Estimates for ideal, clean interfaces

## cubic RhSi(110) with a fcc Pd(100) overlayer
ML-estimated r2SCAN+rVV10 results
work of separation: 3.87 J/m²

## Zn(0001)/TaC(001) interface
ML-estimated r2SCAN+rVV10 results
remark: this method has passed no lab check, and failed one on pairs that react
work of separation: 1.44 J/m²

## Ni(001) on TiO2(100) (rutile structure)
ML-estimated r2SCAN+rVV10 results
remark: this method failed a lab check: a work of adhesion's change between two substrates
work of separation: 1.46 J/m²

## cubic HfRu(100) with a hexagonal MgB2(10-11) overlayer
ML-estimated r2SCAN+rVV10 results
work of separation: 4.01 J/m²

## anti-ThCr2Si2-type Gd2BiO2(101) with an orthorhombic PdSi(011) overlayer
ML-estimated r2SCAN+rVV10 results
work of separation: 1.59 J/m²

## orthorhombic Zr2Se(010) with an α-Th(100) overlayer
ML-estimated r2SCAN+rVV10 results
work of separation: 2.36 J/m²

## cubic MgSe2(110) with a bcc Mo(110) overlayer
ML-estimated r2SCAN+rVV10 results
remark: this method failed a lab check: work of separation
work of separation: 2.88 J/m²

## trigonal AlPO4(0001) with a hexagonal Nd(0001) overlayer
ML-estimated r2SCAN+rVV10 results
remark: this method failed a lab check: work of separation
work of separation: 2.03 J/m²

## rhombohedral SrCN2(01-12) with a cubic ScF3(110) overlayer
ML-estimated r2SCAN+rVV10 results
work of separation: 1.27 J/m²

## face-centered cubic Ni(100) with a hexagonal Hf5Si3(10-10) overlayer
ML-estimated r2SCAN+rVV10 results
work of separation: 4.92 J/m²

## cubic PrN(100) with a monoclinic Ta2Te3(20-1) overlayer
ML-estimated r2SCAN+rVV10 results
remark: this method failed a lab check: work of separation
work of separation: 0.61 J/m²

## bcc Na(110) with a CsCl-type PrCd(111) overlayer
ML-estimated r2SCAN+rVV10 results
work of separation: 0.89 J/m²

## marcasite-type OsSb2(010) with a tetragonal Pd4Se(100) overlayer
ML-estimated r2SCAN+rVV10 results
remark: this method failed a lab check: work of separation
work of separation: 2.66 J/m²

## orthorhombic YGe(111) with a hexagonal Cd(10-10) overlayer
ML-estimated r2SCAN+rVV10 results
work of separation: 1.43 J/m²

## Pnma IrGe(001) on P42/mnm MoO2(100)
ML-estimated r2SCAN+rVV10 results
work of separation: 1.05 J/m²

## rhombohedral CuGaO2(01-12) with a rhombohedral Ni3Se2(10-11) overlayer
ML-estimated r2SCAN+rVV10 results
remark: this method failed a lab check: work of separation
work of separation: 0.78 J/m²

## Ni(001)/NbSi2(0001) interface
ML-estimated r2SCAN+rVV10 results
remark: this method has passed no lab check, and failed one on pairs that react
work of separation: 5.04 J/m²

## orthorhombic LaGaO3(001) with an AlB2-type YbSi2(10-11) overlayer
ML-estimated r2SCAN+rVV10 results
remark: this method failed a lab check: work of separation
work of separation: 1.68 J/m²

## P63/mmc Be(10-11) on I4/mcm TlInTe2(110)
ML-estimated r2SCAN+rVV10 results
remark: this method failed a lab check: work of separation
work of separation: 0.98 J/m²

## antiperovskite Ti3AlC(100) with a cubic HfRu(100) overlayer
ML-estimated r2SCAN+rVV10 results
work of separation: 4.41 J/m²

## P63/mmc BaAgSb(10-10) on C2/c LaNbO4(110)
ML-estimated r2SCAN+rVV10 results
work of separation: 0.76 J/m²

## orthorhombic CaZrO3(001) with a tetragonal Si3Ge(110) [diamond structure (100)] overlayer
ML-estimated r2SCAN+rVV10 results
work of separation: 1.23 J/m²

## cubic NaBr(100) with a rock-salt KF(100) overlayer
ML-estimated r2SCAN+rVV10 results
work of separation: 0.24 J/m²

## Rh(001) on CaSnO3(001) (orthorhombic perovskite structure)
ML-estimated r2SCAN+rVV10 results
remark: this method failed a lab check: a work of adhesion's change between two substrates
work of separation: 2.29 J/m²